Learned estimates of DFT results for known or invented materials (not simulated directly)

## MgZr12Zn3 [P4/mmm]
ML-r²SCAN results
imaginary dielectric function ε_2(633 nm): 22

## Ac4Be3O9 [I213], at 300 K
ML-r²SCAN results
median heat-carrier speed: 2.1 km s⁻¹